bilayer NaW2O2I6 / ML-r2SCAN+rVV10 (remark: this method failed a lab check) / work of separation: 0.253 J/m²